Estimates, from a fitted model

For each compound: ML-estimated band gap [electron volts]; ML-estimated enthalpy of formation [eV/atom]; ML-estimated atomic volume Ω [Å³ per atom]
Sr2NiWS6 is 0.97 -1.29 21
SrSm2S4 is 2.77 -2.39 25
Tl<sub>8</sub>Yb<sub>21</sub>As<sub>19</sub>Zn<sub>4</sub>S<sub>68</sub> is 1.68 -1.09 24
magnesium zinc telluride Mg<sub>0.99</sub>Zn<sub>0.01</sub>Te<sub>2</sub> (Pa-3) is 1.67 -0.71 29
Na<sub>0.2</sub>Ag<sub>0.8</sub>FeW<sub>2</sub>O<sub>8</sub> is 2.14 -1.91 12.4
NaAlSnS4 is 2.88 -1.03 25
MoO<sub>5</sub>Sn<sub>2</sub> is 2.28 -1.80 15.6
Cs<sub>2</sub>SnI<sub>5.82</sub>Cl<sub>0.18</sub> is 1.30 -1.09 44
europium scandium copper oxide EuScCuO<sub>3</sub> (Cmcm) is 2.11 -2.93 13.4
indium aluminum arsenide In<sub>0.5</sub>Al<sub>0.5</sub>As is 1.56 -0.44 25
strontium cobalt sulfide SrCo<sub>2</sub>S<sub>3</sub> is 0.77 -1.08 19.4
Gd(InSe<sub>2</sub>)<sub>3</sub> is 1.06 -1.00 26
In<sub>2</sub>HgSe<sub>2.8</sub>S<sub>1.2</sub> is 1.60 -0.56 27
Na3CuGeSe4 is 1.97 -0.85 24
thallium cadmium telluride Tl<sub>2</sub>Cd<sub>3</sub>Te<sub>4</sub> (C2/c) is 1.32 -0.39 32
BAsO<sub>3.5</sub>Se<sub>0.5</sub> is 4.00 -1.73 13.2
CdSe<sub>0.1</sub>S<sub>0.9</sub> is 2.27 -0.77 25
RbMoBr3 is 2.07 -1.29 32
lanthanum zinc magnesium arsenide LaZn<sub>2.94</sub>Mg<sub>0.06</sub>As<sub>3</sub> is 0.33 -0.67 22
I4/mmm Si<sub>2</sub>PtN<sub>2</sub> is 1.49 -0.76 12.6
GaN<sub>0.9997</sub>C<sub>0.0003</sub> is 3.37 -0.75 11.5
sodium cerium sulfide NaCeS<sub>4</sub> is 1.93 -1.49 23
silver gold fluoride AgAu<sub>3</sub>F<sub>10</sub> is 2.19 -1.11 14.7
ZnSb2P2Se7 is 1.58 -0.28 26
Ag<sub>1.85</sub>Zn<sub>1.1</sub>Sn<sub>0.92</sub>Si<sub>0.08</sub>S<sub>4.1</sub> is 2.04 -0.51 23
KSi<sub>0.1</sub>Ge<sub>0.9</sub>BiS<sub>4</sub> is 2.01 -0.71 26
lithium zinc selenide Li<sub>2</sub>Zn<sub>2</sub>Se<sub>3</sub> is 2.99 -1.09 21
lithium chromium sulfide LiCr<sub>5</sub>S<sub>8</sub> is 1.04 -0.96 17.3
erbium thulium selenide ErTmSe<sub>3</sub> (Cmcm) is 1.72 -2.08 25
P2<sub>1</sub>/c Cs<sub>2</sub>SI<sub>4</sub>O<sub>2</sub> is 2.48 -1.21 38
Ca5Ge2SO12 is 5.65 -2.78 13.7
FeSbTe is 0.17 -0.17 21